Machine-learning estimates, not calculations

| formula | symmetry | system | theory | remark | result |
|---|---|---|---|---|---|
| monoclinic HfO2 | - | single Ti atom replacing Hf and Re on the Hf sublattice on neighbouring sites | ML-estimated HSE06 | shallow levels aren't counted | transition level below conduction band (+3/+2) 3.7 eV |
| silicon | - | antimony replacing a silicon atom next to a copper atom at an interstitial site | surrogate HSE06 | shallow levels aren't counted | +2/+1 level below the conduction band minimum 0.51 eV |
| cubic BN | - | nearest-neighbour configuration of a single La atom replacing B and the Sc-on-B substitution | ML-estimated HSE06 | shallow levels aren't counted | +1/0 transition level relative to the CBM (downward) 4.61 eV |
| monoclinic ZrO2 | - | interstitial C next to interstitial O | ML-predicted HSE06 | shallow levels aren't counted | depth of the +2/0 level below the CBM 1.94 eV |
| 3C-SiC | - | complex of the O_C substitutional defect and substitutional Cl on the C site at nearest-neighbour separation | ML-estimated HSE06 | shallow levels aren't counted | CBM-referenced depth of ε(+2/+1) 0.48 eV |
| wurtzite ZnO | P63mc | Li on Zn's site next to Ni on Zn's site | surrogate HSE06 | shallow levels aren't counted | distance of the 0/-1 level below the conduction band 1.71 eV |
| θ-Al2O3 | - | substitutional Ag on the Al site and the Li-on-Al substitution side by side | estimated HSE06 | shallow levels aren't counted | depth of the +1/0 level below the CBM 6.21 eV |
| wurtzite GaN | P63mc | Ga_i-Ga_i pair | estimated HSE06 | shallow levels aren't counted | +5/+4 level below the conduction band minimum 2.36 eV |